Estimates, from a fitted model

ML-estimated bandgap [eV]
R-3m K2Hf(BO3)2 = 5.7
LaZn0.95Cu0.05AsO = 1.4
Cs2PdSe2 (Immm, #71) = 1.6
AlAg9Se6 = 0.9
Cs0.9EuTl0.1Cl3 = 2.9
Na3CaMnN3 = 1.0
Mg3Bi1.92Te0.08 = 0.24
Sr3Sc2Cu1.5Bi0.5S2N5 = 1.5
Nb2Sb3Te7 = 0.29
Na2Cr3O10 = 2.1
Na18Zn5InAgSe16 = 2.6
La2CdS3.97O0.03 = 2.6
GaAs0.87Bi0.13 = 0.67
Li0.95Na0.05GaSe2 = 3.2
Rb3Co2Pb6Br19 = 2.8
NaTlTeS3 = 2.0
SiC0.98Sb0.02 (P63mc, #186) = 2.4
BiRh2.1Sc0.9O6 = 1.3
BiI0.5Br0.5 = 0.15
La1.95Sm0.05MnNiO6 = 1.4
KDy2Cu3S5 = 2.2
Rb2CoSe2 = 2.1
RbHo2Na3Se5 = 2.5
Cu1.86Ag0.14ZnSnS4 (I-4, #82) = 1.5
LiAsCd (F-43m, #216) = 0.62
TmMg0.85GaFe0.15O4 = 3.6
KSnN = 1.4
MgNi2SnS4 = 0.77
K2.97Rb0.03CoP2 = 0.8
Ba2V2BeO8 = 3.4
Sn2SbS1.73Se0.27I3 = 1.6
Cu2Zn0.47Cd0.53SnS4 = 1.4